Estimated by a model fitted to DFT

With ML-HSE06, we obtain for the first-neighbour pair formed by F at an interstitial site and Be occupying one Hf site in monoclinic HfO2 a binding energy for all-neutral constituents of 0.81 eV.
With ML-HSE06, we obtain for arsenic replacing a silicon atom paired with a potassium atom occupying a carbon site in 4H-SiC a binding energy of the +2 complex of 0.52 eV.